Calculated results with some random noise added

formula	symmetry	system	method	remark	result
wurtzite GaN	P63mc	first-neighbour pair formed by Mn on the Ga sublattice and an extra Be atom between lattice sites	approximate HSE06	-	ε(+2/+1) − E_V 0.29 eV
monoclinic HfO2	P21/c	silicon atom occupying a hafnium site beside a silicon atom occupying a hafnium site	approximate HSE06	-	location of ε(0/-2) above the valence band edge 4.78 eV
4H-SiC	-	B-on-C substitution next to Si at a site normally held by C	approximate HSE06	at or just beyond a band edge in HSE06	ε(+2/+1) referenced to the valence band edge -0.21 eV
α-Al2O3	-	Zn at a site normally held by Al with the C-on-Al substitution as its nearest neighbour	approximate HSE06	-	energy lowering upon pairing, C_Al(-1) + Zn_Al(-1) → C_Al–Zn_Al(-2) 0.22 eV
wurtzite AlN	-	vacancy on the Al sublattice with a single Zn atom replacing Al as its nearest neighbour	approximate HSE06	Zn_Al–v_Al(-4) may not be converged; Zn_Al–v_Al can rearrange into a lower defect	thermodynamic -3/-4 level above the valence band 3.35 eV
monoclinic ZrO2	-	one C atom in place of a host O atom and a single Hf atom replacing Zr on neighbouring sites	approximate HSE06	-	binding energy evaluated at the conduction band's bottom -0.03 eV
Hf0.5Zr0.5O2 in hafnia's polar orthorhombic form, with Hf and Zr in alternate (001) planes	-	interstitial H next to interstitial O	approximate HSE06	-	energy of the +2/+1 transition above the valence band top 0.8 eV
rhombohedral LaAlO3	-	Sr on La's site next to a vacancy of La	approximate HSE06	Sr_La–v_La(0) has rearranged away from the named sites; the host may rearrange around Sr_La–v_La(0)	charge-neutral pair binding energy 1.28 eV
β-Ga2O3	-	Sn-on-Ga substitution and one Li atom in place of a host Ga atom side by side	approximate HSE06	-	complex binding energy with E_F at the host's own trapped hole's level 0.06 eV
La2O3	-	Co(i) in the 0 charge state, hexagonal, unpaired electrons: 1	approximate r2SCAN	-	migration energy (within the (0 0 1) plane) 0.56 eV